BeTe (110) (F-43m)/Si (100) (Fd-3m) interface
functional: ML-r2SCAN+rVV10 with HSE06 band edges
ΔE_v (BeTe relative to Si): -0.49 eV

Mg (0001) (P6_3/mmc)/Y2O3 (110) (Ia-3)
functional: ML-r2SCAN+rVV10 with HSE06 band edges
remark: this method failed a lab check
n-type Schottky barrier: 1.26 eV

amorphous Hf48Nb32Ta20 oxide
functional: ML-r²SCAN
remark: a learned potential made the glass
static dielectric constant ε_0: 19.5

GeAs2 [Pmc21]
functional: ML-HSE
estimated band gap: 1.38 eV